Note: every value here is a machine-learned estimate of the named method's result; none was calculated or measured. Some random noise has been added.

What does ML-r2SCAN meta-GGA give for the interfacial work of separation (both surfaces relaxed, impurity retained by the one that binds it more strongly) of NiAl (110) on LaAlO3 (10-10) with chlorine impurities at 1.3e15 cm⁻² between them (remark: not checked against measurements)? 0.09 J/m².
Using ML-r2SCAN meta-GGA, we find that the interface segregation energy for the Sb/Si (111) interface with one beryllium atom in place of a host Si atom (remark: an idealized interface) is -0.6 eV.
Within the ML-r2SCAN meta-GGA approximation, the best-site segregation energy (interface minus semiconductor interior) for the Mn_i defect at the interface of Si (110) with an overlayer of TaV2 (relaxed from COD 1527465) (remark: an idealized interface) takes the value -4.2 eV.
Within ML-HSE06 hybrid DFT, the binding energy (drop in energy from two distant neutral defects to one neutral pair) for the niobium adatom directly beside an adsorbed hafnium atom in 1L-MoS2 comes to about 1.11 eV.
In the ML-r2SCAN meta-GGA description of MgSiN2 (100) coated with Ba (110), with 2.17 ML of phosphorus at the boundary (remark: not checked against measurements), the relaxed work of separation is about 1.03 J/m².
Checked the ML-HSE06 hybrid DFT E_b (neutral pair from neutral constituents, energy released on pairing) for As on Ge's site next to H on Ge's site in diamond-cubic Ge (Fd-3m) and got 1.3 eV.
If you need the solute segregation energy (energy with the dopant at its preferred interface site less that with it in the semiconductor) for the CaSi/SiGe (001) heterointerface hosting one chlorine atom in an interstitial position (remark: an idealized interface), ML-r2SCAN meta-GGA gives about -4.06 eV.
For the Li_i-Nb_i complex in hexagonal La2O3 (No. 164), ML-HSE06 hybrid DFT gives the binding energy Eb (positive = bound) for neutral defects as 1.0 eV.
[ML-r2SCAN meta-GGA] The interfacial segregation energy for palladium at an interstitial site at the interface of Sn (white tin) on Si (110) (remark: an idealized interface) is -1.40 eV.
For the Mn-W pair (Mn_{i}–W_{i}) in Ge, the binding energy (positive if they attract) (between neutral defects) at the ML-HSE06 hybrid DFT level of theory is 1.2 eV.
ML-HSE06 hybrid DFT puts the pair binding energy (positive = bound) for neutral defects for Zr on Si's site next to interstitial Au in diamond cubic Si (Fd-3m) at about 2.8 eV.
For Al on Ge's site next to interstitial vanadium in zinc-blende SiGe (F-43m, an ordered alloy), the ML-HSE06 hybrid DFT binding energy Eb (neutral pair from neutral constituents, positive means attraction) is 1.6 eV.
The ML-HSE06 hybrid DFT value of the binding energy of the added interstitial for an interstitial lithium atom bound to the dopant-decorated vacancy Be2V in diamond-cubic germanium (Fd-3m) (remark: all defects neutral) is 1.5 eV.
The table lists the ML-r2SCAN meta-GGA solute segregation energy (energy with the dopant at its preferred interface site less that with it in the semiconductor) for an interface between La and Ge (001) containing nitrogen substituting for Ge (remark: an idealized interface) as -5.4 eV.
